Cs3KMg2H8 (space group P-3m1)
functional: ML-r²SCAN
effective mass of holes: 2.00 m₀

Hf5As3 (space group No. 62), (010) face
functional: ML-r2SCAN+rVV10
E_vac − EF: 4.08 eV